Estimated by a model fitted to DFT

With ML-predicted r²SCAN+rVV10, we obtain for Pt₃Ge(211) on a TiSb₂(112) substrate a work of separation of 2.6 J/m^2. With ML-predicted r²SCAN+rVV10, we obtain for TiIr₃(110) on a Be(0001) substrate a work of separation of 5 J/m^2. With ML-predicted r²SCAN+rVV10, we obtain for RuAl(110) deposited on OsB₂(210) (remark: this method has passed no lab check, and failed one on pairs that react) a work of separation of 3.8 J/m^2. Calculations on K₃AuO(100) on a LaBO₃(101) substrate with ML-predicted r²SCAN+rVV10 yield a work of separation of 0.7 J/m^2. Calculations on YNiSb(100) on a PbClF(001) substrate with ML-predicted r²SCAN+rVV10 yield a work of separation of 0.7 J/m^2. Calculations on Pm-3m FeNi3(111) on Fm-3m GeTe(100) with ML-predicted r²SCAN+rVV10 (remark: this method failed a lab check: work of separation) yield a work of separation of 2.4 J/m^2. With ML-predicted r²SCAN+rVV10, we obtain for R-3m NaScO2(0001) on I4/mmm Bi2O2Se(103) a work of separation of 0.5 J/m^2. Calculations on Pm-3m VTc(100) on Pm-3m PdCu3(100) with ML-predicted r²SCAN+rVV10 yield a work of separation of 4.2 J/m^2. Calculations on Be(0001) on a fcc Co(100) substrate with ML-predicted r²SCAN+rVV10 yield a work of separation of 4.5 J/m^2. Calculations on Co₂MnSi(111) on a NbPd₃(001) substrate with ML-predicted r²SCAN+rVV10 yield a work of separation of 4.6 J/m^2. Calculations on P63/mmc Nb4AlC3(0001) on Pm-3n Nb3Sn(110) with ML-predicted r²SCAN+rVV10 yield a work of separation of 4.3 J/m^2. Calculations on tetragonal MoO₂(001) on a Sr₄P₂O(001) substrate with ML-predicted r²SCAN+rVV10 (remark: this method failed a lab check: work of separation) yield a work of separation of 1.9 J/m^2. With ML-predicted r²SCAN+rVV10, we obtain for SrGa₄(112) on an InBr(010) substrate (remark: this method failed a lab check: work of separation) a work of separation of 0.7 J/m^2. With ML-predicted r²SCAN+rVV10, we obtain for Cmcm Hf3AlN(010) on Fd-3m PrPt2(110) a work of separation of 4.2 J/m^2. Calculations on Pm-3n V3Si(110) on Pm-3m TbMg(111) with ML-predicted r²SCAN+rVV10 yield a work of separation of 3.1 J/m^2. Calculations on SrMg(111) on a HoHg(111) substrate with ML-predicted r²SCAN+rVV10 yield a work of separation of 1.9 J/m^2. Calculations on YMg(100) on a ZnCr₂O₄(100) substrate with ML-predicted r²SCAN+rVV10 (remark: this method failed a lab check: work of separation) yield a work of separation of 4.1 J/m^2. Calculations on P-62m Pt2Ge(10-10) on Cmcm InVO4(010) with ML-predicted r²SCAN+rVV10 (remark: this method failed a lab check: work of separation) yield a work of separation of 1.1 J/m^2. Calculations on CsHgF₃(100) on a CdTe(110) substrate with ML-predicted r²SCAN+rVV10 yield a work of separation of 0.9 J/m^2. With ML-predicted r²SCAN+rVV10, we obtain for AlGaN₂(110) [wurtzite (10-10)] on a hexagonal MoTe₂(0001) substrate a work of separation of 0.5 J/m^2. With ML-predicted r²SCAN+rVV10, we obtain for Ni₃Se₂(10-11) on a Ni₃P(110) substrate a work of separation of 1.7 J/m^2. Calculations on NiMnSb(111) on a ZrSi₂(021) substrate with ML-predicted r²SCAN+rVV10 yield a work of separation of 2.8 J/m^2. With ML-predicted r²SCAN+rVV10, we obtain for Ta(110) on a LiZnP(110) substrate (remark: this method failed a lab check: work of separation) a work of separation of 2.6 J/m^2. With ML-predicted r²SCAN+rVV10, we obtain for InBi(001) on a CaTiO₃(010) substrate (remark: this method failed a lab check: work of separation) a work of separation of 0.4 J/m^2. Calculations on Im-3m Na(110) on R-3m Ba3As2O8(0001) with ML-predicted r²SCAN+rVV10 (remark: this method failed a lab check: work of separation) yield a work of separation of 0.5 J/m^2. With ML-predicted r²SCAN+rVV10, we obtain for P63/mmc BN(0001) on P-3m1 Tm2O2S(0001) a work of separation of 0.5 J/m^2. Calculations on I4/mcm Nb5Si3(100) on I4/mmm Hf3Te2(001) with ML-predicted r²SCAN+rVV10 yield a work of separation of 1.5 J/m^2. Calculations on TiRe(100) on a SrPd₅(0001) substrate with ML-predicted r²SCAN+rVV10 yield a work of separation of 4.7 J/m^2. With ML-predicted r²SCAN+rVV10, we obtain for Pt(111) deposited on V-terminated SrVO₃(001) (remark: this method has passed no lab check, and failed one on pairs that react) a work of separation of 1.6 J/m^2. With ML-predicted r²SCAN+rVV10, we obtain for NdMg₂(111) on a TiN(100) substrate a work of separation of 1.6 J/m^2. With ML-predicted r²SCAN+rVV10, we obtain for MoSe₂(0001) on a RbTmO₂(0001) substrate a work of separation of 0.3 J/m^2. With ML-predicted r²SCAN+rVV10, we obtain for Pt(111) on a WN(0001) substrate a work of separation of 7 J/m^2.